# Predictions of a model fitted to DFT for real and hypothetical materials (not first-principles results)

GaTe monolayer/Cd(10$\bar{1}$0) interface; ML-r2SCAN+rVV10; W$_{ad}$ (unrelaxed) 0.32 J/m²
BiOI monolayer/Ni(100) interface; ML-r2SCAN+rVV10; W$_{ad}$ (unrelaxed) 0.87 J/m²
GaTe monolayer/ZrN(100) interface; ML-r2SCAN+rVV10; W$_{ad}$ (unrelaxed) 1.00 J/m²
monolayer PdS2 on Zn(10-10); ML-r2SCAN+rVV10; W$_{ad}$ (unrelaxed) 0.44 J/m²
monolayer GaSe on Ni(100); ML-r2SCAN+rVV10; W$_{ad}$ (unrelaxed) 1.13 J/m²
BiOBr monolayer/Cd(0001) interface; ML-r2SCAN+rVV10; W$_{ad}$ (unrelaxed) 0.33 J/m²
MoS$_{2}$ monolayer/Tl(10$\bar{1}$0) interface; ML-r2SCAN+rVV10; W$_{ad}$ (unrelaxed) 0.45 J/m²
α-In$_{2}$Se$_{3}$ monolayer (tetrahedral In down)/Ni(111) interface; ML-r2SCAN+rVV10; W$_{ad}$ (unrelaxed) 1.28 J/m²